| Formula | Symmetry | Method | Remark | Result |
|---|---|---|---|---|
| monoclinic EuKAsO4 | #11 | ML-DFT-r2SCAN | - | hole effective mass m_p* 38 m_e |
| GaP/Al0.1875Ga0.8125As, strained to GaP (001) | - | ML-HSE06 + SOC | this method failed a lab check | band offset CBM(second layer) − CBM(first layer) -0.07 eV |